Q: What does ML-r2SCAN meta-GGA give for Y₂Ge₃CuP₄ (space group P-4m2, tetragonal)?
A: The real dielectric function ε1(633 nm) is 3.2.

Task: estimate the ML-r2SCAN meta-GGA result for Zr₃SiIr₄Pt₅ (space group P4/mmm, tetragonal).
Answer: real dielectric function ε1(633 nm) 16.8

Task: estimate the ML-r2SCAN meta-GGA result for Sr₃Pt₃Ga (space group C2/m, monoclinic).
Answer: real dielectric function ε1(633 nm) -0.6

Task: estimate the ML-r2SCAN meta-GGA result for Fe₄CoCuPd₅ (space group P4/mmm, tetragonal).
Answer: real dielectric function ε1(633 nm) -7.2

Task: estimate the ML-r2SCAN meta-GGA result for Zr₃In₁₂Rh₄ (space group Fm-3m, cubic).
Answer: real dielectric function ε1(633 nm) 4.1

Q: What does ML-r2SCAN meta-GGA give for TaMnCo₁₂Ni₂ (space group C222₁, orthorhombic)?
A: The real dielectric function ε1(633 nm) is -5.6.

Task: estimate the ML-r2SCAN meta-GGA result for Ba2SnC2 (space group P-3m1).
Answer: real dielectric function ε1(633 nm) 0.6

Q: What does ML-r2SCAN meta-GGA give for Ta₁₀AlCdAg₄ (space group Pma2, orthorhombic)?
A: The real dielectric function ε1(633 nm) is -1.0.

Q: What does ML-r²SCAN+rVV10 give for SrZrSb₂ (space group R3m, rhombohedral)?
A: The real dielectric function ε1(633 nm) is 2.5.

Q: What does ML-r2SCAN meta-GGA give for Ca3PdZn4 (space group P4/mmm)?
A: The real dielectric function ε1(633 nm) is -10.5.

Q: What does ML-r2SCAN meta-GGA give for Y3Ag2Pd (space group P-6)?
A: The real dielectric function ε1(633 nm) is -4.7.

Q: What does ML-r2SCAN meta-GGA give for Fe₃YZn₄ (space group P4/mmm, tetragonal)?
A: The real dielectric function ε1(633 nm) is -2.4.

Task: estimate the ML-r2SCAN meta-GGA result for AcSi₃Ni₅Pd₉Pb (space group P-3m1, trigonal).
Answer: real dielectric function ε1(633 nm) -4.4

Task: estimate the ML-r2SCAN meta-GGA result for Al₂ZnCr₂Ge₁₇ (space group P2/m, monoclinic).
Answer: real dielectric function ε1(633 nm) 16.2

Q: What does ML-r2SCAN meta-GGA give for Au₂In₃Sb (space group R3m, rhombohedral)?
A: The real dielectric function ε1(633 nm) is -15.0.

Q: What does ML-r2SCAN meta-GGA give for Hf₄O₅Al₂ (space group P2/m, monoclinic)?
A: The real dielectric function ε1(633 nm) is 6.3.